Calculated results with some random noise added

Formula  Space group  Case  Functional  Remark  Result
wurtzite GaN  P6₃mc  scandium–germanium defect pair (Sc(Ga)–Ge(Ga))  approximate hybrid DFT (HSE06)  -  binding energy of the complex for Ge(Ga)⁺ + Sc(Ga)⁰ -> (Ge(Ga)–Sc(Ga))⁺ (energy cost of separating the pair) 0.04 eV
zinc-blende AlAs  F-43m  Si on Al's site next to a vacancy of Al  approximate hybrid DFT (HSE06)  Si_Al–v_Al can rearrange into a lower defect; v_Al can rearrange into a lower defect  binding energy of the complex for neutral pair from neutral constituents (energy cost of separating the pair) 1.69 eV